Estimates for ideal, clean interfaces

## Pd3Sn(100)/LiI(100) junction
ML-r2SCAN+rVV10 results
remark: this method failed a lab check: work of separation
ideal work of separation: 1 J/m²

## MgAl2C2(0001)/CaPtF6(01-12) junction
ML-r2SCAN+rVV10 results
ideal work of separation: 2 J/m²

## PbCl2(100)/AgScO2(01-12) junction
ML-r2SCAN+rVV10 results
ideal work of separation: 0.6 J/m²

## PtGe2(010)/SrHfO3(101) junction
ML-r2SCAN+rVV10 results
remark: this method failed a lab check: work of separation
ideal work of separation: 1.2 J/m²

## HfGe2(010)/TbMg(100) junction
ML-r2SCAN+rVV10 results
ideal work of separation: 3.2 J/m²

## Mo2C(010)/BaAg2(011) junction
ML-r2SCAN+rVV10 results
ideal work of separation: 2 J/m²

## NbIr(110)/CoSi(100) junction
ML-r2SCAN+rVV10 results
ideal work of separation: 4.4 J/m²

## Pm-3m NbO(100) on P-6m2 WC(10-10)
ML-r2SCAN+rVV10 results
ideal work of separation: 6.5 J/m²

## Sb(0001)/Ni3Ge(111) junction
ML-r2SCAN+rVV10 results
ideal work of separation: 1.5 J/m²

## SnO2(100)/ThSiO4(100) junction
ML-r2SCAN+rVV10 results
ideal work of separation: 1 J/m²

## I41md NbP(001) on I41/a SrZnF4(001)
ML-r2SCAN+rVV10 results
remark: this method failed a lab check: work of separation
ideal work of separation: 1.4 J/m²

## Er(0001)/Li2CeP2(0001) junction
ML-r2SCAN+rVV10 results
remark: this method failed a lab check: work of separation
ideal work of separation: 1.6 J/m²